Surrogate-model predictions

Calculations on rhombohedral KLaTe2(0001) covered by rhombohedral IrF3(0001) with ML-predicted r2SCAN+rVV10 yield a work of separation per unit area of 1.14 J/m2. With ML-predicted r2SCAN+rVV10, we obtain for trigonal Li2CeP2(0001) covered by cubic Sc3InN(111) (remark: this method failed a lab check: work of separation) a work of separation per unit area of 1.38 J/m2.